Surrogate-model predictions

Crystal  Space group  Case  Theory  Result
monoclinic HfO2  -  nearest-neighbour configuration of a vacancy on the Hf sublattice and the Cu_i defect  ML-HSE06  binding energy of the neutral pair 6.87 eV
rock-salt MgO  -  Re_Mg-H_i complex  ML-predicted HSE06  neutral-state association energy 2.47 eV
α-Al2O3  -  La substituting for Al in the first coordination shell of substitutional Ga on the Al site  estimated HSE06  complex binding energy, Ga_Al(0) + La_Al(0) → Ga_Al–La_Al(0) 0.1 eV
zinc-blende GaAs  -  N occupying one As site next to Al substituting for Ga  ML-predicted HSE06  binding energy (positive if they attract) (Fermi level at the conduction band's bottom) 0.27 eV
4H-SiC  -  first-neighbour pair formed by interstitial Li and a single O atom replacing C  ML-HSE06  pair binding energy (O_C(0) + Li_i(+1) + e⁻ → O_C–Li_i(0)) 1.43 eV
hexagonal La2O3  -  complex of arsenic in place of one oxygen atom and sulfur on the oxygen site  ML-estimated HSE06  binding energy of the pair in charge state -1 0.45 eV
2H-MoS2  P63/mmc  gallium on the molybdenum site complexed with a vanadium interstitial  estimated HSE06 hybrid DFT  binding energy (positive if they attract) (Ga_Mo(-2) + vanadium_i(+2) → Ga_Mo–vanadium_i(0)) 2.24 eV
α-quartz SiO2  -  Li on the Si site next to a Zn atom occupying a Si site  ML-estimated HSE06  complex binding energy with E_F at the conduction band's bottom -3.04 eV
zinc-blende InP  -  nearest-neighbour configuration of Be occupying one In site and a single Fe interstitial  ML-predicted HSE06  binding energy of the pair in charge state +1 1.11 eV
HfZrO4  Pc  complex of a single Ti atom replacing Hf and Sr at a site normally held by Hf at nearest-neighbour separation, an ordered alloy  estimated HSE06  binding energy (positive if they attract) (Sr_Hf(-2) + Ti_Hf(-1) → Sr_Hf–Ti_Hf(-3)) -0.16 eV
wurtzite AlN  P63mc  Zn on Al's site next to Zn on Al's site  estimated HSE06  equilibrium binding energy at the valence band's top 0.06 eV
m-ZrO2  -  substitutional F on the O sublattice next to an O atom at an interstitial site  ML-estimated HSE06  binding energy with pair and constituents neutral 2.69 eV
β-Si3N4  -  substitutional Al on the Si sublattice paired with Sb on the Si site  estimated HSE06  equilibrium binding energy at the valence band's top 0.09 eV
β-Ga2O3  -  complex of the N_O substitutional defect and the P_O substitutional defect at nearest-neighbour separation  ML-estimated HSE06  fixed-charge binding energy (q = +6) 0.85 eV
wurtzite GaN  P63mc  Be_i defect with a single Be interstitial as its nearest neighbour  surrogate HSE06  stabilization energy of the pair in Be_i(+2) + Be_i(+2) + 3 e⁻ → Be_i–Be_i(+1) -0.05 eV
2H-WSe2  P63/mmc  1NN complex of Cd on the W sublattice with a single Sn atom replacing W  estimated HSE06  pair binding energy for a Fermi level at the valence band's top 0.34 eV
sphalerite (ZnS)  -  Cl_S-Cr_i complex  ML-HSE06  binding energy (attraction positive) for Cl_S(+1) + Cr_i(0) → Cl_S–Cr_i(+1) 0.28 eV
diamond cubic Si  Fd-3m  Li_i interstitial beside N at a Si site  ML-predicted HSE06  binding energy (attraction positive) for N_Si(-1) + Li_i(+1) → N_Si–Li_i(0) 1.23 eV
cubic BAs  F-43m  Zr_B-Mn_i complex  estimated HSE06  charge-neutral pair binding energy 0.45 eV
zinc-blende GaP  -  hydrogen atom at an interstitial site beside calcium at a gallium site  surrogate HSE06  binding energy evaluated at the conduction band's bottom -0.19 eV
ceria (CeO2)  -  Sc on Ce's site next to interstitial C  estimated HSE06  binding energy of the neutral pair 3.01 eV
rutile TiO2  P42/mnm  N on the O sublattice and an interstitial N atom on neighbouring sites  surrogate HSE06  fixed-charge binding energy for N_O(+3) + N_i(+1) → N_O–N_i(+4) 1.6 eV
wurtzite ZnO  -  nearest-neighbour pair of a single Ag atom replacing Zn and Lu at a site normally held by Zn  ML-estimated HSE06  binding energy (positive if they attract) (Ag_Zn(-1) + Lu_Zn(+1) → Ag_Zn–Lu_Zn(0)) 0.55 eV
c-BN  -  1NN complex of substitutional O on the N site with substitutional Lu on the B site  ML-estimated HSE06  binding energy (positive if they attract) (between neutral defects) 1.92 eV